Calculated results with some random noise added

1. ferroelectric orthorhombic HfO2, nearest-neighbour pair of a vacancy left by a missing O atom and La substituting for Hf: approximate HSE06 pair binding energy (La_Hf(0) + v_O(+2) → La_Hf–v_O(+2)) 0.96 eV